Read every value below as a machine-learned estimate of what the stated method would give, not as a calculation or measurement. Some random noise has been added.

For Te at a site normally held by Si where NiZn (relaxed from COD 1538139) meets Si(001) (remark: an idealized interface), we find the estimated r2SCAN interface segregation energy (lowest-energy interface site minus semiconductor bulk site) to be about -1.03 eV.
Q: What is the estimated r2SCAN bulk-to-interface transfer energy (dopant energy at the best interface site minus that in the semiconductor) for LaGe on Ge(110) with a single F interstitial at the interface (remark: an idealized interface)? A: -3.3 eV.
For the Sb-on-Si substitution at the HfN (rock salt)/Si(110) interface (remark: an idealized interface), we find the estimated r2SCAN interfacial segregation energy to be -1.7 eV.
Estimated r2SCAN puts the dopant segregation energy for Bi on a host lattice site placed at the Au-on-Ge(001) interface (remark: an idealized interface) at -0.89 eV.
Estimated r2SCAN | one Mn atom in an interstitial position at the plane of contact between PtAl2 and Si(110) (remark: an idealized interface) | minimum segregation energy (interface minus semiconductor interior, at the most favourable site) | -1.92 eV
With exchange and correlation described by estimated r2SCAN, the segregation energy per atom (most stable interface position minus a position inside the semiconductor) for an interstitial Sc atom at the plane of contact between Sr5Si3 and SiGe(001) (remark: an idealized interface) is -1.3 eV.
The estimated r2SCAN functional places the dopant segregation energy for an extra Zr atom between lattice sites located at the Si(001)/amorphous Zr0.7La0.3O1.85 boundary (remark: an idealized interface; a learned potential made the glass) at -1.6 eV.
The estimated r2SCAN value of the interface segregation energy for a single vanadium interstitial at the Si(001) face beneath a layer of Ta2C (remark: an idealized interface) is -3.21 eV.
Density functional theory with estimated r2SCAN puts the interface segregation energy (referenced to the dopant inside the semiconductor, negative if the best interface site attracts it) for the Nb_i defect at the buried interface of Ni3Sn4-covered Si(111) (remark: an idealized interface) at -1.9 eV.
The short answer is that the estimated r2SCAN best-site segregation energy for the amorphous Y0.8Al0.2O1.5/Si(001) interface with a single In atom replacing Si (remark: an idealized interface; a learned potential made the glass) is about 0.1 eV.
For Ti at an interstitial site at the interface between LaSe and Si(111) (remark: an idealized interface), the best-site segregation energy (interface minus semiconductor interior) at the estimated r2SCAN level of theory is about -1.2 eV.
We consider an interstitial Na atom at the junction of NbGe2 and Ge(110) (remark: an idealized interface), for which the estimated r2SCAN segregation energy (dopant energy at the best interface site minus that inside the semiconductor) is -1.72 eV.
Based on estimated r2SCAN, the interfacial segregation energy (energy at the preferred interface site, taking the semiconductor interior as zero) for an extra vanadium atom between lattice sites at the Ta2Ni/Si(001) interface (remark: an idealized interface) is estimated at -1.65 eV.
Entry for the S_i defect at the plane of contact between CaGe2 and Si(111) (remark: an idealized interface): estimated r2SCAN energy of segregation (dopant at the optimal interface site minus dopant in the semiconductor) = -3.13 eV.
The estimated r2SCAN best-site segregation energy (interface minus semiconductor interior) for the In_Si substitutional defect at the interface of Si(110) with an overlayer of VGe2 (remark: an idealized interface) is about -1.4 eV.
Going by estimated r2SCAN, the interfacial segregation energy (energy at the preferred interface site, taking the semiconductor interior as zero) for a single vanadium interstitial at the buried interface of RhGe-covered Si(001) (remark: an idealized interface) should be -1.7 eV.
Within the estimated r2SCAN approximation, the segregation energy (best interface site versus semiconductor bulk, negative values favour pile-up) for Mg on a host lattice site at the interface that Ge(110) forms with IrGe (MnP type) (remark: an idealized interface) takes the value -1.98 eV.
